{"formula": "La4NiBiSe4S", "sg": "Cm", "xc": "ML-r2SCAN+rVV10", "cohesion energy [eV per atom]": 5.36}
{"formula": "Zr3Mn2Pd", "sg": "P4/mmm", "xc": "ML-DFT (r2SCAN)", "bulk modulus under hydrostatic loading [GPa]": 97}
{"formula": "Ir2TiO6", "sg": "P42/mnm", "xc": "ML-DFT (r2SCAN)", "largest atomic magnetic moment [μ_B]": 0.228}
{"formula": "KRbB2Cl8", "sg": "R-3", "xc": "ML-r2SCAN+rVV10", "energy separation ΔE to the next valence band [eV]": 0.002}
{"formula": "Pt2Pd5", "sg": "C2/c", "xc": "ML-DFT (r2SCAN)", "net magnetization [μ_B/atom]": 0.408}
{"formula": "NiGa2O4", "sg": "P4122", "xc": "ML-DFT (r2SCAN)", "(e31,f²/ε)_max [GPa]": 0.00}
{"formula": "Y12Al6Zn", "sg": "Im-3", "xc": "ML-DFT (r2SCAN)", "elastic stiffness constant C44 [GPa]": 32.8}
{"formula": "TaRu3As2", "sg": "Pmc21", "xc": "ML-DFT (r2SCAN)", "formation energy with SOC [eV per atom]": -0.31}
{"formula": "Hf2GaAl6", "sg": "C2/m", "xc": "ML-DFT (r2SCAN)", "(ρλ)_max (worst transport axis) [×10⁻¹⁶ Ω m²]": 24.1}
{"formula": "Gd6Ta2Si4Ni3O28", "sg": "Pnma", "xc": "ML-r2SCAN+U shifted to the HSE06 gap", "589 nm refractive index": 2.41}
{"formula": "Sr2Ga2Pt3Au2", "sg": "P-1", "xc": "ML-DFT (r2SCAN)", "imaginary dielectric function ε2 (interband only) at 0.75 eV": 46.6}
{"formula": "Li5NI2", "sg": "Immm", "xc": "ML-hybrid DFT (HSE06)", "optical birefringence": 0.024}
{"formula": "Ge3MoO6", "sg": "P312", "case": "neutral oxygen-site vacancy, O-rich chemical potentials", "xc": "ML-r2SCAN+U", "change in net magnetisation [μ_B]": 0.01}
{"formula": "Y6V5PbO20", "sg": "Aem2", "case": "at T = 300 K", "xc": "ML-r2SCAN+U", "volumetric specific heat at constant volume [MJ/(m³ K)]": 2.70}
{"formula": "amorphous Hf–Al–Zn–O (21.7 at.% Hf, 9.2 at.% Al, 5.9 at.% Zn and 63.2 at.% O)", "xc": "ML-r2SCAN with HSE06's shift", "remark": "a learned potential made the glass; this method failed a lab check", "n (λ = 633 nm)": 1.989}
{"formula": "NbW4", "sg": "P-3m1", "xc": "ML-DFT (r2SCAN)", "Poisson's ratio": 0.300}